Surrogate-model predictions

compound	theory	remark	result
Fm-3m Au(111) on I4/mmm Ba2ZrO4(001)	estimated r²SCAN+rVV10	this method failed a lab check: work of separation	work per unit area to separate the interface into two free surfaces 0.73 J m⁻²
cubic GaAs(110) on top of orthorhombic FeSe2(010)	estimated r²SCAN+rVV10	-	work per unit area to separate the interface into two free surfaces 0.56 J m⁻²
L12 CuAu3(111) on top of trigonal SnSe2(0001)	estimated r²SCAN+rVV10	this method failed a lab check: work of separation	work per unit area to separate the interface into two free surfaces 0.86 J m⁻²
L12 HfIr3(111) on top of hexagonal Pd2Ge(11-21)	estimated r²SCAN+rVV10	-	work per unit area to separate the interface into two free surfaces 3.91 J m⁻²
I41/amd Sn(101) on Fd-3m YRh2(111)	estimated r²SCAN+rVV10	-	work per unit area to separate the interface into two free surfaces 3.29 J m⁻²
CuPd(110) on Al2O3(11−20) (corundum structure)	estimated r²SCAN+rVV10	this method failed a lab check: a work of adhesion's change between two substrates	reversible work per unit area to separate the interface into two free surfaces 1.35 J m⁻²
CsCl-type NdZn(100) on top of monoclinic Al2O3(100)	estimated r²SCAN+rVV10	this method failed a lab check: work of separation	work per unit area to separate the interface into two free surfaces 0.92 J m⁻²
Pm-3m TbZn(100) on Fd-3m LaRu2(100)	estimated r²SCAN+rVV10	-	work per unit area to separate the interface into two free surfaces 3.47 J m⁻²
Pm-3m VRh3(100) on R-3m KSmS2(10-14)	estimated r²SCAN+rVV10	this method failed a lab check: work of separation	work per unit area to separate the interface into two free surfaces 1.81 J m⁻²
antifluorite Mg2Si(110) on top of cubic Mg2Ge(110)	estimated r²SCAN+rVV10	-	work per unit area to separate the interface into two free surfaces 2.03 J m⁻²
Fm-3m Co2MnGe(111) on Pm-3m YbIn(111)	estimated r²SCAN+rVV10	-	work per unit area to separate the interface into two free surfaces 3.17 J m⁻²
Fm-3m Ar(111) on R3m KBrO3(11-20)	estimated r²SCAN+rVV10	-	work per unit area to separate the interface into two free surfaces 0.11 J m⁻²
monoclinic V2O5(001) on top of orthorhombic Bi2S3(100)	estimated r²SCAN+rVV10	-	work per unit area to separate the interface into two free surfaces 0.25 J m⁻²
orthorhombic Sb2Se3(100) on top of tetragonal BaTiO3(110)	estimated r²SCAN+rVV10	-	work per unit area to separate the interface into two free surfaces 0.53 J m⁻²
P4/mmm TaRu(110) on Fm-3m Co(110)	estimated r²SCAN+rVV10	-	work per unit area to separate the interface into two free surfaces 4.82 J m⁻²
cubic Ca(100) on top of orthorhombic SrHfO3(101)	estimated r²SCAN+rVV10	this method failed a lab check: work of separation	work per unit area to separate the interface into two free surfaces 1.76 J m⁻²
Sr(111) coating on quartz-type SiO2(0001)	estimated r²SCAN+rVV10	this method failed a lab check: a work of adhesion's change between two substrates	reversible work per unit area to separate the interface into two free surfaces 0.35 J m⁻²
tetragonal FePt(100) on top of mullite-type Bi2Al4O9(010)	estimated r²SCAN+rVV10	this method failed a lab check: work of separation	work per unit area to separate the interface into two free surfaces 0.95 J m⁻²
trigonal CaZn2As2(10-11) on top of rhombohedral RbLaO2(0001)	estimated r²SCAN+rVV10	-	work per unit area to separate the interface into two free surfaces 0.23 J m⁻²
orthorhombic MoO3(100) on top of orthorhombic BaPdS2(110)	estimated r²SCAN+rVV10	-	work per unit area to separate the interface into two free surfaces 0.58 J m⁻²
hexagonal LaGa2(10-12) on top of cubic Ti2C(100)	estimated r²SCAN+rVV10	-	work per unit area to separate the interface into two free surfaces 2.45 J m⁻²
trigonal Co2AlSi2(0001) on top of fergusonite NdNbO4(22-1)	estimated r²SCAN+rVV10	this method failed a lab check: work of separation	work per unit area to separate the interface into two free surfaces 1.44 J m⁻²
orthorhombic YFeO3(110) on top of trigonal SrSb2O6(11-20)	estimated r²SCAN+rVV10	-	work per unit area to separate the interface into two free surfaces 2.52 J m⁻²
fcc Pt(111) on top of fcc Ag(110)	estimated r²SCAN+rVV10	-	work per unit area to separate the interface into two free surfaces 2.79 J m⁻²
tetragonal TiAl3(112) on top of CsCl-type NdZn(110)	estimated r²SCAN+rVV10	-	work per unit area to separate the interface into two free surfaces 2.41 J m⁻²
I4/mmm MoSi2(001) on P4/mmm MnAl(001)	estimated r²SCAN+rVV10	-	work per unit area to separate the interface into two free surfaces 3.85 J m⁻²
R-3m PdCoO2(01-12) on P-3m1 Ag2F(10-10)	estimated r²SCAN+rVV10	-	work per unit area to separate the interface into two free surfaces 1.41 J m⁻²
B2 TbMg(111) on top of orthorhombic RbO(011)	estimated r²SCAN+rVV10	this method failed a lab check: work of separation	work per unit area to separate the interface into two free surfaces 0.74 J m⁻²
rhombohedral NiS(02-21) on top of CsCl-type YbPd(111)	estimated r²SCAN+rVV10	-	work per unit area to separate the interface into two free surfaces 2.29 J m⁻²
Cu3Au(111) coating on YB-terminated YB2(11−21)	estimated r²SCAN+rVV10	this method has passed no lab check, and failed one on pairs that react	reversible work per unit area to separate the interface into two free surfaces 2.79 J m⁻²
antifluorite Mg2Si(110) on top of γ-Sr2GeSe4(100)	estimated r²SCAN+rVV10	-	work per unit area to separate the interface into two free surfaces 0.69 J m⁻²
tetragonal YB4(001) on top of hexagonal Hf(10-10)	estimated r²SCAN+rVV10	-	work per unit area to separate the interface into two free surfaces 5.42 J m⁻²